Formula, Functional, Result
"I-42m Cu2CdGeSe4(001) on P-4m2 AlInP2(100) [zincblende (110)], fit 2", ML-r2SCAN+rVV10 with HSE06 band edges, valence band offset of Cu₂CdGeSe₄ with respect to AlInP₂ 0.59 eV
I-42d MgSiAs2(101) on R-3m MgCN2(01-12), ML-r2SCAN+rVV10 with HSE06 band edges, valence band offset of MgSiAs₂ with respect to MgCN₂ 2.00 eV